Rough figures, taken from calculations and perturbed at random.

Checked the approximate r²SCAN upper-bound migration barrier for 3D percolation for the sulfur–vacancy pair moving on the silicon sublattice in 4H-SiC (charge state -2) and got about 5.61 eV.
Note that the approximate r²SCAN two-dimensional migration barrier ΔEm in the (0 1 0) plane (upper limit) for interstitial palladium (Pd_i) diffusion in polar orthorhombic HfO2 (charge state +2) is about 2.08 eV.
Approximate r²SCAN puts the upper-bound migration barrier for 3D percolation for interstitial oxygen (O_i) diffusion in 4H-SiC (charge state -2) at about 3.50 eV.
Based on approximate r²SCAN, the upper-bound migration barrier for 3D percolation for interstitial antimony (Sb_i) diffusion in ordered ferroelectric ZrHfO4 (charge state -1) (remark: In r2SCAN a form with the displaced host atom further from the guest, or the host further rearranged, lies up to 0.4 eV below the lowest compact form) is estimated at about 2.7 eV.
The short answer is that the approximate r²SCAN upper-bound migration barrier for 3D percolation for interstitial hafnium (Hf_i) diffusion in 4H-SiC (charge state 0) (remark: The lowest form's or the saddle's largest moves, in the smaller cell and then in HSE06, add up to over 0.8 Å, so HSE06's value is less sure) is 2.63 eV.
The approximate r²SCAN number for the two-dimensional migration barrier ΔEm in the (1 0 0) plane (upper limit) of the magnesium–vacancy pair moving on the zirconium sublattice in monoclinic ZrO2 (charge state -6) (remark: The guest and the vacancy have formal charges of one sign, so they may repel, and be kept together only by the definition) is 2.06 eV.
The table lists the approximate r²SCAN upper-bound migration barrier for 3D percolation for Ge migration by the interstitial mechanism in Ga2O3 (C2/m, β-phase, charge +4) (remark: In r2SCAN a form with the displaced host atom further from the guest, or the host further rearranged, lies up to 0.1 eV below the lowest compact form) as 2.49 eV.
If approximate r²SCAN is used for B migration by the interstitial mechanism in HfO2 (Pca21, polar orthorhombic, charge +3), the resulting two-dimensional migration barrier ΔEm in the (0 1 0) plane (upper limit) is about 1.18 eV.
Within the approximate r²SCAN approximation, the upper-bound migration barrier for 3D percolation for interstitial hydrogen (H_i) diffusion in ordered ferroelectric ZrHfO4 (charge state +1) takes the value 1.28 eV.
With exchange and correlation described by approximate r²SCAN, the upper-bound migration barrier for 3D percolation for the sulfur–vacancy pair moving on the oxygen sublattice in monoclinic HfO2 (charge state +2) is 2.6 eV.
The approximate r²SCAN prediction for the upper-bound migration barrier for 3D percolation of interstitial vanadium diffusion in α-quartz GeO2 (charge state +2, unpaired electrons: 3) is 1.8 eV.
The upper-bound migration barrier for 3D percolation obtained with approximate r²SCAN for interstitial nickel (Ni_i) diffusion in θ-Al2O3 (charge state 0) is 3.0 eV.
